Estimated by a model fitted to DFT

ML-predicted r²SCAN+rVV10 run on cubic LaRh2(110) deposited on MgCu2-type ZrW2(110) finished: work of separation = 5 J/m²
ML-predicted r²SCAN+rVV10 run on cubic MgPd(110) deposited on cubic LaRu2(110) finished: work of separation = 2.6 J/m²
ML-predicted r²SCAN+rVV10 run on cubic LiBr(100) deposited on orthorhombic CaSnO3(100) finished: work of separation = 0.7 J/m²
ML-predicted r²SCAN+rVV10 run on La(001) on top of SiO2(0001) (quartz type) (remark: this method failed a lab check: a work of adhesion's change between two substrates) finished: work of separation = 0.3 J/m²
ML-predicted r²SCAN+rVV10 run on cubic Rb2S(110) deposited on hexagonal LiO(0001) finished: work of separation = 1 J/m²
ML-predicted r²SCAN+rVV10 run on tetragonal Sn(101) deposited on tetragonal ZnF2(100) (remark: this method failed a lab check: work of separation) finished: work of separation = 0.4 J/m²
ML-predicted r²SCAN+rVV10 run on NaCl-type TbAs(100) deposited on hexagonal Be(0001) finished: work of separation = 1.4 J/m²
ML-predicted r²SCAN+rVV10 run on W(110) on Sr-ended SrSnO3(010) (orthorhombic perovskite structure) (remark: this method failed a lab check: a work of adhesion's change between two substrates) finished: work of separation = 1.3 J/m²
ML-predicted r²SCAN+rVV10 run on hexagonal TaB2(10-12) deposited on B2 NdZn(110) finished: work of separation = 3.2 J/m²
ML-predicted r²SCAN+rVV10 run on cubic Nb3Pt(110) deposited on yellow TlI(001) (remark: this method failed a lab check: work of separation) finished: work of separation = 1.4 J/m²
ML-predicted r²SCAN+rVV10 run on Fm-3m Al(100) on I4/mmm HfH2(101) finished: work of separation = 2.2 J/m²
ML-predicted r²SCAN+rVV10 run on Pt3Sn(111) on top of ZrO2(001) (tetragonal zirconia type) (remark: this method failed a lab check: a work of adhesion's change between two substrates) finished: work of separation = 0.9 J/m²